Q: What does ML-HSE06 give for triclinic C12H15N3O in P-1?
A: The predicted bandgap is 3.96 eV.

Q: What does ML-HSE06 give for orthorhombic Mg3CdSSe3 in Pna21?
A: The predicted bandgap is 3.30 eV.

Task: estimate the ML-HSE06 result for tetragonal ThNCl (thorium nitride chloride) in P4/nmm.
Answer: predicted bandgap 3.67 eV

Q: What does ML-HSE06 with spin-orbit coupling give for orthorhombic Be4SeS3 in Pmn21?
A: The predicted bandgap is 4.27 eV.

Task: estimate the ML-HSE06 result for monoclinic NaZn2OsO6 in P21/c.
Answer: predicted bandgap 1.12 eV

Q: What does ML-GW (G0W0@r2SCAN) give for monoclinic LaSnBO5 in P21/m?
A: The predicted bandgap is 5.61 eV.

Q: What does ML-HSE06 give for tetragonal Er9CSb5O4 in P4/n (remark: 4f levels left out)?
A: The predicted bandgap is 0.00 eV.

Q: What does ML-HSE06 give for orthorhombic RbCeMnS3 in Cmcm?
A: The predicted bandgap is 2.67 eV.

Task: estimate the ML-HSE06 result for orthorhombic TiVCl6 in Pbca.
Answer: predicted bandgap 1.78 eV

Q: What does ML-HSE06 give for cubic Rb2Ba2Sn12PbAu in Fm-3?
A: The predicted bandgap is 0.07 eV.

Task: estimate the ML-HSE06 result for rhombohedral Cs2Al8CdFe9Sb2 in R-3m.
Answer: predicted bandgap 0.00 eV

Task: estimate the ML-HSE06 result for Ca5NbSe4N4 in Cm.
Answer: predicted bandgap 1.22 eV